## triclinic Ba1 Li1 O9 P3(010) in P-1, from the bulk band edges
ML-DFT-r2SCAN results
ionization potential: 8.17 eV

## orthorhombic B1 Na15 O12 Sc2(010) in I222, from the bulk band edges
ML-DFT-HSE06 results
ionization potential: 3.91 eV

## cubic zirconium oxide (ZrO<sub>2</sub>) in Fm-3m, (331) surface, from the bulk band edges
ML-DFT-HSE06 results
ionization potential: 6.81 eV

## trigonal Gd2 I13 K7(0001) in P-3m1, from the bulk band edges
ML-r2SCAN+rVV10 results
ionization potential: 6.29 eV

## LiGa4GeSb3 in P-42m, (001) surface, from the bulk band edges
ML-DFT-HSE06 results
ionization potential: 3.84 eV

## monoclinic S6 Sc2 V1 Zn1(11-1) in C2/c, from the bulk band edges
ML-DFT-HSE06 results
ionization potential: 6.67 eV

## triclinic Cd5 Ga1 Ge3 Li7 O16(011) in P1, from the bulk band edges
ML-DFT-r2SCAN results
ionization potential: 6.30 eV

## LiLaMo2O8 in I-4, (103) surface, from the bulk band edges
ML-DFT-HSE06 results
ionization potential: 8.69 eV

## tetragonal F19 K2 Pu3 Rb5(001) in P4/n, from the bulk band edges
ML-DFT-HSE06 results
ionization potential: 6.50 eV

## monoclinic Ag3 S2 Sb1 Te2(10-1) in C2, from the bulk band edges
ML-DFT-HSE06 results
ionization potential: 5.64 eV

## Tm(SeO3)Cl in Pnma, (001) surface, from the bulk band edges
ML-DFT-r2SCAN results
remark: 4f levels left out
ionization potential: 7.87 eV

## tetragonal Ca3 Sn4 Te9 Th1(001) in I4/m, from the bulk band edges
ML-DFT-HSE06 results
ionization potential: 4.67 eV

## monoclinic As1 Ca2 N1 Zn1(10-1) in P2<sub>1</sub>/m, from the bulk band edges
ML-DFT-HSE06 results
ionization potential: 3.69 eV

## monoclinic Al1 F6 Rb1 Zn1(111) in C2/c, from the bulk band edges
ML-r2SCAN+rVV10 results
ionization potential: 8.33 eV

## orthorhombic Ag3 Ge1 O8 Ru2 V1(021) in Pbcn, from the bulk band edges
ML-DFT-HSE06 results
ionization potential: 5.59 eV

## LaAgBiSb3O11 in P23, (110) surface, from the bulk band edges
ML-DFT-r2SCAN results
ionization potential: 6.19 eV

## SnBr2F2 in Pmm2, (001) surface, from the bulk band edges
ML-DFT-HSE06 results
ionization potential: 8.35 eV

## K2CdAs(SH)S3 in P-1, (001) surface, from the bulk band edges
ML-DFT-HSE06 results
ionization potential: 5.49 eV

## La2Ti2SiS9 in C2/m, (11-2) surface, from the bulk band edges
ML-DFT-r2SCAN results
ionization potential: 6.11 eV

## orthorhombic Ag1 F4 Sb1(010) in Pnma, from the bulk band edges
ML-DFT-r2SCAN results
ionization potential: 6.50 eV

## BaSrLa2Au2Se6 in Pnma, (011) surface, from the bulk band edges
ML-r2SCAN+rVV10 results
ionization potential: 5.09 eV

## cubic Cs2UBr6 (dicesium uranium hexabromide) in Fm-3m, (110) slab, from the bulk band edges
ML-DFT-HSE06 results
ionization potential: 7.03 eV

## monoclinic Cs1 Se2 Te4 Tl2 Tm3(201) in Cm, from the bulk band edges
ML-DFT-HSE06 results
remark: 4f levels left out
ionization potential: 4.51 eV

## cubic Al12 H12 K2(111) in Fm-3, from the bulk band edges
ML-DFT-r2SCAN results
ionization potential: 4.75 eV

## hexagonal As1 K1 S2(10-11) in P-62m, from the bulk band edges
ML-DFT-HSE06 results
ionization potential: 5.18 eV

## rhombohedral B6 O18 Sr7 Zr1(31-42) in R-3, from the bulk band edges
ML-DFT-r2SCAN results
ionization potential: 5.84 eV

## monoclinic Bi2 Ge1 S5(110) in P2<sub>1</sub>/c, from the bulk band edges
ML-DFT-HSE06 results
ionization potential: 6.45 eV

## orthorhombic yttrium sesquisulfide (Y<sub>2</sub>S<sub>3</sub>) in Pbcn, (010) surface, from the bulk band edges
ML-DFT-r2SCAN results
ionization potential: 5.94 eV

## orthorhombic Ca3 O12 S2 Se1(010) in Pbcn, from the bulk band edges
ML-DFT-r2SCAN results
ionization potential: 7.59 eV

## monoclinic As2 Dy1 K3 Se8(110) in C2/c, from the bulk band edges
ML-r2SCAN+rVV10 results
remark: 4f levels left out
ionization potential: 5.46 eV

## hexagonal As1 Mg4 Na1 O7(10-10) in P6<sub>3</sub>mc, from the bulk band edges
ML-DFT-r2SCAN results
ionization potential: 5.87 eV

## Sn2TeSe in Pmc21, (210) surface, from the bulk band edges
ML-DFT-HSE06 results
ionization potential: 4.71 eV